tetragonal Mg2AgIn intermetallic [P4mm] by ML-DFT (r2SCAN) => electrical resistivity times electron mean free path (ρ·λ) for transport along the best axis 10.0 ×10⁻¹⁶ Ω m²
orthorhombic Au2BiSi3 [Pmma] by ML-DFT (r2SCAN) => electrical resistivity times electron mean free path (ρ·λ) for transport along the best axis 16.8 ×10⁻¹⁶ Ω m²
tetragonal La2Ir4Ga3Al intermetallic [P-4m2] by ML-DFT (r2SCAN) => electrical resistivity times electron mean free path (ρ·λ) for transport along the best axis 15.4 ×10⁻¹⁶ Ω m²
triclinic Ba28Ga7FeB21 (barium gallium iron boride) [P-1] by ML-DFT (r2SCAN) => electrical resistivity times electron mean free path (ρ·λ) for transport along the best axis 66.0 ×10⁻¹⁶ Ω m²